Surrogate-model predictions

a C2/m Ni$_{3}$Sn$_{4}$(100)/Fd-3m TiW(111) [bcc (111)] stack was studied in ML-estimated r²SCAN+rVV10, where its work of interfacial separation equals 4.4 J/m^2.
a Fd-3m LaNi$_{2}$(100)/Fm-3m ScS(100) stack was studied in ML-estimated r²SCAN+rVV10, where its work of interfacial separation equals 1.77 J/m^2.